ML estimates for possibly hypothetical materials:

Within an ML model of a dielectric-dependent hybrid with spin–orbit coupling, β-AlGaO3/β-Al0.5In0.5GaO3 on β-Al0.5Ga1.5O3(001) (remark: this method failed a lab check) is found to have a hole barrier from the first layer into the second of -0.42 eV.
the BaHf$_{0.5}$Ge$_{0.5}$O$_{3}$–CaZr$_{0.25}$Ti$_{0.75}$O$_{3}$ heterointerface on NaNbO$_{3}$(001) was studied in an ML model of a dielectric-dependent hybrid with spin–orbit coupling (remark: this method failed a lab check), where its hole barrier from the first layer into the second equals -0.19 eV.
Within an ML model of a dielectric-dependent hybrid with spin–orbit coupling, the PbHf$_{0.25}$Ti$_{0.75}$O$_{3}$–YInO$_{3}$ heterointerface on PrScO$_{3}$(001) (remark: this method failed a lab check) is found to have a hole barrier from the first layer into the second of 0.86 eV.
the β-Al$_{1.25}$Ga$_{0.75}$O$_{3}$–β-Al$_{0.75}$In$_{0.25}$GaO$_{3}$ heterointerface on β-Ga$_{2}$O$_{3}$($\bar{2}$01) was studied in an ML model of a dielectric-dependent hybrid with spin–orbit coupling (remark: this method failed a lab check), where its hole barrier from the first layer into the second equals -0.33 eV.
the β-In$_{0.25}$Ga$_{1.75}$O$_{3}$–β-Al$_{0.25}$In$_{0.25}$Ga$_{1.5}$O$_{3}$ heterointerface on β-Al$_{0.5}$Ga$_{1.5}$O$_{3}$($\bar{2}$01) was studied in an ML model of a dielectric-dependent hybrid with spin–orbit coupling (remark: this method failed a lab check), where its hole barrier from the first layer into the second equals 0.02 eV.
the CaSnO$_{3}$–Sr$_{0.5}$Ca$_{0.5}$SnO$_{3}$ heterointerface on KTaO$_{3}$(001) was studied in an ML model of a dielectric-dependent hybrid with spin–orbit coupling (remark: this method failed a lab check), where its hole barrier from the first layer into the second equals -0.05 eV.
Within an ML model of a dielectric-dependent hybrid with spin–orbit coupling, the β-Al$_{0.75}$In$_{0.5}$Ga$_{0.75}$O$_{3}$–β-Al$_{0.25}$Ga$_{1.75}$O$_{3}$ heterointerface on β-Al$_{1.25}$Ga$_{0.75}$O$_{3}$($\bar{2}$01) (remark: this method failed a lab check) is found to have a hole barrier from the first layer into the second of 0.39 eV.
the LaScO$_{3}$–Ba$_{0.5}$Pb$_{0.5}$HfO$_{3}$ heterointerface on KNbO$_{3}$(001) was studied in an ML model of a dielectric-dependent hybrid with spin–orbit coupling (remark: this method failed a lab check), where its hole barrier from the first layer into the second equals -0.45 eV.
the β-Al$_{0.75}$Ga$_{1.25}$O$_{3}$–β-Al$_{0.75}$In$_{0.5}$Ga$_{0.75}$O$_{3}$ heterointerface on β-Al$_{0.5}$In$_{0.25}$Ga$_{1.25}$O$_{3}$(010) was studied in an ML model of a dielectric-dependent hybrid with spin–orbit coupling (remark: this method failed a lab check), where its hole barrier from the first layer into the second equals -0.01 eV.
the PbHfO$_{3}$–PbZrO$_{3}$ heterointerface on K$_{0.5}$Ag$_{0.5}$TaO$_{3}$(001) was studied in an ML model of a dielectric-dependent hybrid with spin–orbit coupling (remark: this method failed a lab check), where its hole barrier from the first layer into the second equals -0.04 eV.
Ba0.5Pb0.5ZrO3/BaSnO3 on Ba0.5Pb0.5Hf0.5Ti0.5O3(001) was studied in an ML model of a dielectric-dependent hybrid with spin–orbit coupling (remark: this method failed a lab check), where its hole barrier from the first layer into the second equals 1.18 eV.
Within an ML model of a dielectric-dependent hybrid with spin–orbit coupling, the β-Al$_{0.25}$In$_{0.25}$Ga$_{1.5}$O$_{3}$–β-Al$_{1.25}$In$_{0.5}$Ga$_{0.25}$O$_{3}$ heterointerface on β-Al$_{1.5}$In$_{0.5}$O$_{3}$(001) (remark: this method failed a lab check) is found to have a hole barrier from the first layer into the second of 0.14 eV.
the LaInO$_{3}$–KTaO$_{3}$ heterointerface on LSAT(001) was studied in an ML model of a dielectric-dependent hybrid with spin–orbit coupling (remark: this method failed a lab check), where its hole barrier from the first layer into the second equals 0.54 eV.
Within an ML model of a dielectric-dependent hybrid with spin–orbit coupling, the LaAl$_{0.75}$Sc$_{0.25}$O$_{3}$–Ba$_{0.5}$Sr$_{0.5}$TiO$_{3}$ heterointerface on AgNbO$_{3}$(001) (remark: this method failed a lab check) is found to have a hole barrier from the first layer into the second of -0.25 eV.
LaAl0.5Y0.5O3/Ba0.5Pb0.5Hf0.5Ti0.5O3 on BiIn0.75Lu0.25O3(001) was studied in an ML model of a dielectric-dependent hybrid with spin–orbit coupling (remark: this method failed a lab check), where its hole barrier from the first layer into the second equals -0.47 eV.
the SrSnO$_{3}$–LaGa$_{0.5}$Sc$_{0.5}$O$_{3}$ heterointerface on CaHfO$_{3}$(001) was studied in an ML model of a dielectric-dependent hybrid with spin–orbit coupling (remark: this method failed a lab check), where its hole barrier from the first layer into the second equals -0.73 eV.
Within an ML model of a dielectric-dependent hybrid with spin–orbit coupling, the La$_{0.5}$Bi$_{0.5}$ScO$_{3}$–CaSnO$_{3}$ heterointerface on LaAl$_{0.75}$Sc$_{0.25}$O$_{3}$(001) (remark: this method failed a lab check) is found to have a hole barrier from the first layer into the second of 1.85 eV.
Within an ML model of a dielectric-dependent hybrid with spin–orbit coupling, the AgTa$_{0.5}$Nb$_{0.5}$O$_{3}$–AgNb$_{0.75}$Sb$_{0.25}$O$_{3}$ heterointerface on SrTiO$_{3}$(001) (remark: this method failed a lab check) is found to have a hole barrier from the first layer into the second of 0.14 eV.
Within an ML model of a dielectric-dependent hybrid with spin–orbit coupling, the β-In$_{0.5}$Ga$_{1.5}$O$_{3}$–β-AlIn$_{0.5}$Ga$_{0.5}$O$_{3}$ heterointerface on β-Lu$_{2}$O$_{3}$($\bar{2}$01) (remark: this method failed a lab check) is found to have a hole barrier from the first layer into the second of 0.13 eV.
the β-Al$_{1.25}$Ga$_{0.75}$O$_{3}$–β-Al$_{1.25}$In$_{0.5}$Ga$_{0.25}$O$_{3}$ heterointerface on β-Al$_{1.25}$Ga$_{0.75}$O$_{3}$(010) was studied in an ML model of a dielectric-dependent hybrid with spin–orbit coupling (remark: this method failed a lab check), where its hole barrier from the first layer into the second equals 0.00 eV.
the KNbO$_{3}$–Sr$_{0.5}$Pb$_{0.5}$Hf$_{0.75}$Ti$_{0.25}$O$_{3}$ heterointerface on Sr$_{0.5}$Pb$_{0.5}$Hf$_{0.75}$Ti$_{0.25}$O$_{3}$(001) was studied in an ML model of a dielectric-dependent hybrid with spin–orbit coupling (remark: this method failed a lab check), where its hole barrier from the first layer into the second equals -0.67 eV.
the SrSn$_{0.25}$Ti$_{0.75}$O$_{3}$–BiGa$_{0.25}$Sc$_{0.75}$O$_{3}$ heterointerface on NdGaO$_{3}$(001) was studied in an ML model of a dielectric-dependent hybrid with spin–orbit coupling (remark: this method failed a lab check), where its hole barrier from the first layer into the second equals -1.16 eV.
Within an ML model of a dielectric-dependent hybrid with spin–orbit coupling, the SrHf$_{0.25}$Ti$_{0.75}$O$_{3}$–KTaO$_{3}$ heterointerface on AgNbO$_{3}$(001) (remark: this method failed a lab check) is found to have a hole barrier from the first layer into the second of 0.26 eV.
Within an ML model of a dielectric-dependent hybrid with spin–orbit coupling, the β-Al$_{1.25}$In$_{0.5}$Ga$_{0.25}$O$_{3}$–β-Al$_{0.75}$In$_{0.25}$GaO$_{3}$ heterointerface on β-Ga$_{2}$O$_{3}$($\bar{2}$01) (remark: this method failed a lab check) is found to have a hole barrier from the first layer into the second of 0.06 eV.